Values estimated by a neural network (not calculations):

a crystalline Zr₃WN₄ electrode on a-ZrO₂, interfacial oxygen 7 nm⁻² was studied in ML-r2SCAN (remark: a learned potential made the glass; this method failed a lab check), where its effective metal work function equals 4.3 eV.
Within ML-r2SCAN, Ba₇Br₄₈Ca₁₆Hg (#8) (calculated at 300 K) is found to have an isotopically pure lattice thermal conductivity of 0.4 W m-1 K-1.
Ta2Ti3NbN9 (P-3) was studied in ML-r2SCAN+rVV10, where its bulk elastic modulus equals 255 GPa.
Within ML-r2SCAN+rVV10 with HSE06 band edges, Ca (001) deposited on Ta₃N₅ (110) (pseudobrookite structure) is found to have an electron injection barrier of 0.1 eV.
Within ML-HSE06, Ba₄CuPt₃ (#25) is found to have an estimated band-gap energy of 0.0 eV.
Within ML-r2SCAN with HSE06 band edges, Cu_N in BaN₁₀Si₇ (#7) (remark: further charges may be stable) is found to have an E(0/+) - E_VBM of 2.4 eV.
Within ML-r2SCAN+rVV10 on a learned potential's paths, diffusion of interstitial S in thallium vanadium sulfide (Tl₃VS₄) (#217) (path: the easiest) is found to have an activation barrier for hopping of 0.5 eV.
Within ML-r2SCAN, WIr on top of AlP (110) is found to have an interface energy E_int of 1.2 J/m^2.